About these data: all values are estimated by a machine-learned model of the named method and are neither calculated nor measured. Some random noise has been added.

When a defect pair of interstitial W and Br at the P position in 3C-GaP is treated with surrogate HSE06 hybrid DFT, the E_bind (neutral pair from neutral constituents, positive means attraction) is 0.4 eV.
We report the surrogate HSE06 hybrid DFT E_bind (positive = bound) for neutral pair from neutral constituents for the Cu interstitial adjacent to a S dopant on a N site (Cu_i–S_N) in h-BN (P63/mmc) as 0.92 eV.
The surrogate HSE06 hybrid DFT prediction for the binding energy for neutral defects (positive if bound) of the complex formed by a Ta-on-Zn substitution and a Zr-on-Zn substitution (Ta_Zn–Zr_Zn) in zinc-blende ZnTe is 1.6 eV.
For reference, the surrogate HSE06 hybrid DFT Eb (energy cost of separating the pair) for neutral pair from neutral constituents for As on Zn's site next to Pd on Zn's site in wurtzite ZnO (P63mc) is 2.1 eV.
Within the surrogate HSE06 hybrid DFT approximation, the E_bind for neutral defects (energy cost of separating the pair) for a defect pair of a substitutional tantalum impurity at the silicon site and an interstitial fluorine atom (Ta_Si–F_i) in 3C-SiC takes the value 2.8 eV.
Here the association energy (neutral defects, > 0 is attractive) for Pt on Ti's site next to interstitial Ta in tetragonal SrTiO3 (I4/mcm) is given by surrogate HSE06 hybrid DFT as 7.1 eV.
The surrogate HSE06 hybrid DFT number for the binding energy E$_{b}$ for neutral pair from neutral constituents (energy released on pairing) of interstitial Ni next to interstitial Zr in 2H-WS2 (P63/mmc) is 0.1 eV.
[surrogate HSE06 hybrid DFT] The binding energy (positive if they attract) (between neutral defects) for H$_\text{i}$–Pd$_\text{i}$ in θ-Al$_2$O$_3$ (C2/m, monoclinic) is 1.3 eV.
Evaluating the binding energy (positive if they attract) (between neutral defects) for the Ru_Al-Mo_i complex in wurtzite AlN (P63mc) with surrogate HSE06 hybrid DFT gives 2.6 eV.
In the case of a vacancy of N next to interstitial Na in beta-Si3N4 (P63/m), the E$_{bind}$ for neutral defects (isolated defects minus complex) from surrogate HSE06 hybrid DFT is 2.53 eV.
With exchange and correlation described by surrogate HSE06 hybrid DFT, the binding energy (positive if they attract) (between neutral defects) for a complex of Na in an interstitial position and Ru in an interstitial position (Na<sub>i</sub>–Ru<sub>i</sub>) in 2H-tungsten disulfide (P6<sub>3</sub>/mmc, hexagonal) is 0.82 eV.
We consider interstitial B next to interstitial Fe in zinc-blende AlAs (F-43m), for which the surrogate HSE06 hybrid DFT binding energy (positive if they attract) (between neutral defects) is 3.1 eV.
For reference, the surrogate HSE06 hybrid DFT pair binding energy (neutral defects, energy cost of separating the pair) for Br on F's site next to interstitial F in CaF2 (Fm-3m) is 0.0 eV.
